amorphous Ti50Si28Al22 oxide
functional: ML-r2SCAN
remark: a learned potential made the glass
formation energy: -2.98 eV/atom

Al0.8125Ga0.1875As0.9375P0.0625/In0.625Al0.375As0.375P0.625 heterojunction on InP(110)
functional: ML-HSE06 + spin-orbit coupling
remark: this method failed a lab check
hole barrier from the first layer into the second: 0.11 eV

amorphous Ga7Te28Se65
functional: ML-r²SCAN+D3
remark: a learned potential made the glass
formation energy: -0.04 eV/atom

amorphous 76SiO2·24HfO2
functional: ML-r²SCAN+rVV10
remark: a learned potential made the glass
formation energy: -3.11 eV/atom

Re(0001) on YAlO3(001) (orthorhombic perovskite structure)
functional: ML-r²SCAN+rVV10 with HSE06 band edges
electron barrier: 3.34 eV

amorphous Zr43B57
functional: ML-r2SCAN
remark: a learned potential made the glass
density: 5.84 g/cm³

InHCl (P4/nmm), (102) surface, from the bulk band edges
functional: ML-r2SCAN
ionization energy: 5.65 eV

amorphous Si19Se17S64
functional: ML-r²SCAN+rVV10
remark: a learned potential made the glass
formation energy: -0.29 eV/atom

Ni2Sc2O5 (P-1, #2)
functional: ML-r²SCAN+U
shear modulus: 81 GPa

orthorhombic AlInN2 (100) [wurtzite (11-20)]/cubic PbSe (100) junction
functional: ML-r²SCAN+rVV10 with HSE06 band edges
valence offset (film less substrate): -1.48 eV

(10-14) BeCdTe2 surface (R3m, #160)
functional: ML-r²SCAN+rVV10
surface energy: 0.46 J/m2

barium bismuthate (BaBiO3) (R3, #146)
functional: ML-r²SCAN+rVV10
bulk modulus: 82 GPa